A fitted model's guesses for known or invented materials (not calculations):

Task: estimate the ML-r2SCAN result for CaAu2Bi (space group Fm-3m).
Answer: ε_2^inter(1.25 eV) 31.0

Q: What does ML-r2SCAN give for RbAs4O6(N3) (space group P6/mmm)?
A: The Θ_D is 268 K.